ML estimates for materials that may not exist (not simulated directly).

AlAs1−xPx (x = 0.25)–Al0.1875Ga0.8125As0.625P0.375 heterointerface, pseudomorphic on In0.0625Al0.9375P(001) / ML-HSE06 with spin–orbit coupling (remark: this method failed a lab check) / CBO (Al0.1875Ga0.8125As0.625P0.375 − AlAs0.75P0.25): 0.47 eV
Hg0.6875Zn0.1875Cd0.125Te–Cd0.625Mg0.375Se0.0625Te0.9375 heterointerface, pseudomorphic on CdTe(110) / ML-HSE06 with spin–orbit coupling (remark: this method failed a lab check) / CBO (Cd0.625Mg0.375Se0.0625Te0.9375 − Hg0.6875Zn0.1875Cd0.125Te): 1.04 eV
InxAl1−xP (x = 0.9375)–In0.25Al0.25Ga0.5As0.25Sb0.75 heterointerface, pseudomorphic on GaSb(110) / ML-HSE06 with spin–orbit coupling (remark: this method failed a lab check) / CBO (In0.25Al0.25Ga0.5As0.25Sb0.75 − In0.9375Al0.0625P): 0.54 eV
AlAs/AlSb on InP(110) / ML-HSE06 with spin–orbit coupling (remark: this method failed a lab check) / CBO (AlSb − AlAs): 0.03 eV
Ge0.875Sn0.125/Ga0.125Al0.875Sb0.625P0.375 on GaAs(001) / ML-HSE06 with spin–orbit coupling (remark: this method failed a lab check) / CBO (Ga0.125Al0.875Sb0.625P0.375 − Ge0.875Sn0.125): 0.00 eV
Si/Si0.8125Ge0.1875 on Si0.25Ge0.75(001) / ML-HSE06 with spin–orbit coupling (remark: this method failed a lab check) / CBO (Si0.8125Ge0.1875 − Si): 0.15 eV
Si1−xGex (x = 0.40625)–Si1−xGex (x = 0.0625) heterointerface, pseudomorphic on Si0.25Ge0.75(110) / ML-HSE06 with spin–orbit coupling (remark: this method failed a lab check) / CBO (Si0.9375Ge0.0625 − Si0.59375Ge0.40625): -0.23 eV
In0.875Al0.125P/Al0.875Ga0.125As0.3125Sb0.6875 on InP(001) / ML-HSE06 with spin–orbit coupling (remark: this method failed a lab check) / CBO (Al0.875Ga0.125As0.3125Sb0.6875 − In0.875Al0.125P): 0.48 eV
In0.5625Ga0.4375P/Al0.625Ga0.375As0.4375Sb0.5625 on GaAs(110) / ML-HSE06 with spin–orbit coupling (remark: this method failed a lab check) / CBO (Al0.625Ga0.375As0.4375Sb0.5625 − In0.5625Ga0.4375P): -0.07 eV
InSb/In0.8125Al0.1875As on InAs(001) / ML-HSE06 with spin–orbit coupling (remark: this method failed a lab check) / CBO (In0.8125Al0.1875As − InSb): -0.51 eV
In0.25Al0.4375Ga0.3125Sb–Al0.8125Ga0.1875As0.125P0.875 heterointerface, pseudomorphic on InP(001) / ML-HSE06 with spin–orbit coupling (remark: this method failed a lab check) / CBO (Al0.8125Ga0.1875As0.125P0.875 − In0.25Al0.4375Ga0.3125Sb): -0.51 eV
ZnxCd1−xSe (x = 0.1875)–Cd0.125Mg0.875S0.4375Te0.5625 heterointerface, pseudomorphic on GaSb(001) / ML-HSE06 with spin–orbit coupling (remark: this method failed a lab check) / CBO (Cd0.125Mg0.875S0.4375Te0.5625 − Zn0.1875Cd0.8125Se): 1.23 eV
InxAl1−xAs (x = 0.875)–Ge heterointerface, pseudomorphic on InP(001) / ML-HSE06 with spin–orbit coupling (remark: this method failed a lab check) / CBO (Ge − In0.875Al0.125As): 0.11 eV
InxAl1−xP (x = 0.6875)–Al0.625Ga0.375As0.375Sb0.625 heterointerface, pseudomorphic on InAs0.375P0.625(001) / ML-HSE06 with spin–orbit coupling (remark: this method failed a lab check) / CBO (Al0.625Ga0.375As0.375Sb0.625 − In0.6875Al0.3125P): 0.44 eV
Al0.375Ga0.625P0.5Sb0.5–AlxGa1−xSb (x = 0.25) heterointerface, pseudomorphic on GaSb(001) / ML-HSE06 with spin–orbit coupling (remark: this method failed a lab check) / CBO (Al0.25Ga0.75Sb − Al0.375Ga0.625P0.5Sb0.5): 0.31 eV
MgS1−xTex (x = 0.4375)–AlAs1−xSbx (x = 0.9375) heterointerface, pseudomorphic on Ge(110) / ML-HSE06 with spin–orbit coupling (remark: this method failed a lab check) / CBO (AlAs0.0625Sb0.9375 − MgS0.5625Te0.4375): -0.15 eV